Machine-learning estimates, not calculations

hexagonal lanthana, vacancy-C pair (VO–CO); surrogate HSE06 hybrid DFT; association energy (C(O)^•••••• + V(O)^•• → (C(O)–V(O))^••••••••, positive if bound): -1.51 eV
rutile SnO2 (space group P42/mnm), Ag on Sn's site next to Al on Sn's site; ML-predicted HSE06 hybrid DFT; association energy (neutral defects, positive if bound): 1 eV
4H-silicon carbide (space group P6_3mc, hexagonal), Sb-S pair (SbSi–SC); estimated HSE06 hybrid DFT; association energy (S(C)^•• + Sb(Si)^• → (S(C)–Sb(Si))^•••, positive if bound): -1.49 eV
wurtzite aluminum nitride (space group P6_3mc, hexagonal), Be-Hf pair (Be(i)–Hf(Al)); ML-HSE06 hybrid DFT; association energy (Hf(Al)^• + Be(i)^× → (Hf(Al)–Be(i))^•, positive if bound): 0.74 eV
m-hafnia, La-F pair (LaHf–FO); ML-HSE06 hybrid DFT; association energy (Fermi energy at mid-gap, positive if bound): 0.56 eV
ceria (cerium dioxide), Cu-Sr pair (Cu(i)–Sr(Ce)); ML-HSE06 hybrid DFT; association energy (neutral defects, positive if bound): 4.51 eV
sapphire (aluminum oxide), pair made of vanadium at an interstitial site and F at the O position; ML-HSE06 hybrid DFT; association energy (neutral defects, positive if bound): 2.12 eV
h-BN (space group P63/mmc), As on N's site next to interstitial Fe; ML-HSE06 hybrid DFT; association energy (As(N)^• + Fe(i)^• → (As(N)–Fe(i))^••, positive if bound): 0.68 eV
bixbyite indium(III) oxide, Mo-Ca pair (MoIn–CaIn); surrogate HSE06 hybrid DFT; association energy (Fermi energy at mid-gap, positive if bound): 1.37 eV
monoclinic ZrO2 (space group P21/c), Nb on Zr's site next to interstitial C; ML-predicted HSE06 hybrid DFT; association energy (Nb(Zr)^• + C(i)^× → (Nb(Zr)–C(i))^•, positive if bound): 0.62 eV
zinc monoxide (ZnO), O self-interstitial adjacent to Zn-site B; surrogate HSE06 hybrid DFT; association energy (neutral defects, positive if bound): 0.68 eV
beta-gallium(III) oxide (space group C2/m, monoclinic), Mn-Hf pair (Mn(i)–Hf(Ga)); ML-predicted HSE06 hybrid DFT; association energy (Hf(Ga)^• + Mn(i)^•• → (Hf(Ga)–Mn(i))^•••, positive if bound): -0.89 eV
C-type scandia, Se-P pair (SeO–PSc); estimated HSE06 hybrid DFT; association energy (Fermi energy at the conduction band edge, positive if bound): 1.42 eV
zinc-blende ZnS (space group F-43m), C on S's site next to Mg on Zn's site; estimated HSE06 hybrid DFT; association energy (Fermi energy at mid-gap, positive if bound): 0.26 eV
α-gallium nitride, Ga-Be pair (Ga(i)–Be(Ga)); ML-estimated HSE06 hybrid DFT; association energy (Be(Ga)′ + Ga(i)^••• → (Be(Ga)–Ga(i))^••, positive if bound): 4.18 eV
sphalerite-type cadmium telluride, O-As pair (O(i)–As(Te)); ML-predicted HSE06 hybrid DFT; association energy (As(Te)′ + O(i)^× → (As(Te)–O(i))′, positive if bound): 0.26 eV